Rough figures, taken from calculations and perturbed at random

We ran approximate HSE06 on B on C's site next to O on C's site in diamond (C) and found that its binding energy for E_F pinned at mid-gap is 2.09 eV. When interstitial H next to interstitial O in α-Al2O3 is calculated with approximate HSE06 (remark: the host may rearrange around H_i–O_i(-3)), the complex binding energy, H_i(-1) + O_i(-2) → H_i–O_i(-3) is -0.46 eV. When a single Nb atom replacing Zr in the first coordination shell of the H interstitial in monoclinic ZrO2 is calculated with approximate HSE06, the fixed-charge binding energy (q = -1) is 0.61 eV. We ran approximate HSE06 on F occupying one O site and substitutional N on the O site on neighbouring sites in rhombohedral LaAlO3 and found that its energy lowering upon pairing, F_O(+1) + N_O(+4) → F_O–N_O(+5) is -0.26 eV. We ran approximate HSE06 on Au at a Si site paired with a Ge atom occupying a Si site in diamond cubic Si and found that its pair binding energy at total charge 0 is -0.47 eV. We ran approximate HSE06 on the Ge_La-O_i pair in A-type La2O3 (remark: some electrons of Ge_La–O_i(-5) may be the host's own; the host may rearrange around Ge_La–O_i(-5)) and found that its binding energy (positive if they attract) (Fermi level at the conduction band's bottom) is -0.21 eV. We ran approximate HSE06 on the N_O substitutional defect as a nearest neighbour of substitutional F on the O site in ZrSiO4 (I41/amd) and found that its binding energy (attraction positive) for F_O(+1) + N_O(+1) → F_O–N_O(+2) is -0.36 eV. When the Mg-on-Hf substitution directly beside Al occupying one Hf site in polar orthorhombic HfO2 is calculated with approximate HSE06, the binding energy when E_F lies at mid-gap is 0.1 eV. When the 1NN complex of the C vacancy with O at a site normally held by C in 3C-SiC (F-43m) is calculated with approximate HSE06, the binding energy associated with O_C(+2) + v_C(+2) → O_C–v_C(+4) is -1.67 eV. We ran approximate HSE06 on the Hf_Si substitutional defect directly beside one P atom in place of a host Si atom in β-Si3N4 (P63/m) and found that its binding energy (positive if they attract) (Hf_Si(0) + P_Si(-1) → Hf_Si–P_Si(-1)) is 0.97 eV. We ran approximate HSE06 on a complex of N replacing an O atom and a vacancy on the O site in cubic In2O3 (remark: the host may rearrange around N_O–v_O(+4)) and found that its fixed-charge binding energy for N_O(+2) + v_O(+2) → N_O–v_O(+4) is -0.77 eV. We ran approximate HSE06 on the Be_Ga-In_Ga pair in β-Ga2O3 and found that its equilibrium binding energy at the conduction band's bottom is -0.12 eV.